# Surrogate-model predictions for possibly hypothetical materials (not calculations)

YBaMg (space group I4mm) | ML-DFT-r2SCAN | highest plasma frequency ωp in any direction 2.79 eV
V₄FeRh (space group P4/mmm) | ML-DFT-r2SCAN | highest plasma frequency ωp in any direction 4.09 eV